Surrogate-model predictions

Q: What does ML-r²SCAN+rVV10 give for R-3c LaCuO3(10-14) on P213 RhSi(110)?
A: The work of separation W_sep is 3.01 J m-2.

Task: estimate the ML-r²SCAN+rVV10 result for I-42d CdSnP2(101) on F-43m GaSb(110).
Answer: work of separation W_sep 0.92 J m-2

Q: What does ML-r²SCAN+rVV10 give for a MAX-phase Zr2InN(0001)/rhombohedral RbHoO2(0001) stack (remark: this method failed a lab check: work of separation)?
A: The work of separation W_sep is 0.51 J m-2.

Q: What does ML-r²SCAN+rVV10 give for Sb(0001) on a LaInO3(001) (orthorhombic perovskite type) substrate (remark: this method failed a lab check: a work of adhesion's change between two substrates)?
A: The work of separation W_sep is 0.49 J m-2.

Q: What does ML-r²SCAN+rVV10 give for K(110) on YAlO3(100) (orthorhombic perovskite structure) (remark: this method failed a lab check: a work of adhesion's change between two substrates)?
A: The work of separation W_sep is 0.57 J m-2.

Task: estimate the ML-r²SCAN+rVV10 result for P6/mmm YB2(10-11) on I4/mmm Mn2Au(110).
Answer: work of separation W_sep 2.43 J m-2

Task: estimate the ML-r²SCAN+rVV10 result for a bcc Na(100)/hexagonal Pd2Si(11-21) stack.
Answer: work of separation W_sep 1.44 J m-2

Task: estimate the ML-r²SCAN+rVV10 result for a hexagonal TaS2(0001)/orthorhombic PdGe(111) stack.
Answer: work of separation W_sep 1.14 J m-2

Q: What does ML-r²SCAN+rVV10 give for Pm-3m YPt3(110) on Pm-3m YB6(111)?
A: The work of separation W_sep is 3.32 J m-2.

Task: estimate the ML-r²SCAN+rVV10 result for P-6m2 WN(10-12) on P63/mmc NiSb(10-11).
Answer: work of separation W_sep 3.42 J m-2

Task: estimate the ML-r²SCAN+rVV10 result for a cubic Cs2PtCl6(111)/cubic Tl2PtCl6(111) stack.
Answer: work of separation W_sep 0.32 J m-2

Q: What does ML-r²SCAN+rVV10 give for Sn(100) on a HfO2(001) (tetragonal zirconia structure) substrate (remark: this method failed a lab check: a work of adhesion's change between two substrates)?
A: The work of separation W_sep is 0.46 J m-2.

Q: What does ML-r²SCAN+rVV10 give for a cubic ScPd3(110)/cubic CuCl(110) stack (remark: this method failed a lab check: work of separation)?
A: The work of separation W_sep is 1.91 J m-2.

Q: What does ML-r²SCAN+rVV10 give for P63/mmc Na3P(0001) on C2/m In2Ge2O7(010)?
A: The work of separation W_sep is 1.96 J m-2.

Q: What does ML-r²SCAN+rVV10 give for Fm-3m Th(111) on I4122 CdAs2(100) (remark: this method failed a lab check: work of separation)?
A: The work of separation W_sep is 1.92 J m-2.

Task: estimate the ML-r²SCAN+rVV10 result for a L21 Co2FeAl(100)/TiSi2(010) (Cmcm) stack.
Answer: work of separation W_sep 4.55 J m-2

Task: estimate the ML-r²SCAN+rVV10 result for a ZrSi2-type HfGe2(010)/cubic GaP(110) stack (remark: this method failed a lab check: work of separation).
Answer: work of separation W_sep 1.87 J m-2

Task: estimate the ML-r²SCAN+rVV10 result for a monoclinic Ti8Se3(001)/tetragonal CuInS2(110) stack (remark: this method failed a lab check: work of separation).
Answer: work of separation W_sep 2.3 J m-2

Q: What does ML-r²SCAN+rVV10 give for a CsCl-type TbZn(110)/TiSi2(111) (Fddd) stack?
A: The work of separation W_sep is 2.45 J m-2.

Task: estimate the ML-r²SCAN+rVV10 result for a bcc K(110)/tetragonal ZnF2(100) stack (remark: this method failed a lab check: work of separation).
Answer: work of separation W_sep 0.9 J m-2

Q: What does ML-r²SCAN+rVV10 give for a tetragonal Mo2B(001)/cubic MgAu(110) stack?
A: The work of separation W_sep is 3.05 J m-2.

Task: estimate the ML-r²SCAN+rVV10 result for a C40 TaGe2(0001)/tetragonal Ta2Se(001) stack.
Answer: work of separation W_sep 0.89 J m-2

Q: What does ML-r²SCAN+rVV10 give for an orthorhombic ZrGe2(010)/bcc Na(100) stack?
A: The work of separation W_sep is 1.31 J m-2.

Task: estimate the ML-r²SCAN+rVV10 result for a bcc W(111)/delafossite PtCoO2(0001) stack.
Answer: work of separation W_sep 6.49 J m-2

Task: estimate the ML-r²SCAN+rVV10 result for a MoSi2-type TaNi2(001)/tetragonal Bi2O2Te(101) stack (remark: this method failed a lab check: work of separation).
Answer: work of separation W_sep 1.91 J m-2

Task: estimate the ML-r²SCAN+rVV10 result for Fm-3m ThN(111) on P63mc InN(0001)A (remark: this method failed a lab check: work of separation).
Answer: work of separation W_sep 3.78 J m-2

Q: What does ML-r²SCAN+rVV10 give for a hexagonal NbN(10-10)/CaFe2O4-type SrIn2O4(100) stack (remark: this method failed a lab check: work of separation)?
A: The work of separation W_sep is 1.61 J m-2.

Task: estimate the ML-r²SCAN+rVV10 result for P6/mmm YSi2(11-20) on P63/mmc Ti(10-11).
Answer: work of separation W_sep 3.08 J m-2

Task: estimate the ML-r²SCAN+rVV10 result for In(101) on YB-ended YB2(11−21) (aluminium diboride structure) (remark: this method has passed no lab check, and failed one on pairs that react).
Answer: work of separation W_sep 1.55 J m-2

Task: estimate the ML-r²SCAN+rVV10 result for P63/mcm Hf5Si3(10-10) on Cmce P(010) (remark: this method failed a lab check: work of separation).
Answer: work of separation W_sep 3.05 J m-2

Task: estimate the ML-r²SCAN+rVV10 result for an α-V2C(010)/cubic FeNi3(111) stack.
Answer: work of separation W_sep 4.62 J m-2

Q: What does ML-r²SCAN+rVV10 give for a tetragonal AlInP2(100) [zincblende (110)]/rhombohedral SrCN2(11-20) stack?
A: The work of separation W_sep is 1.1 J m-2.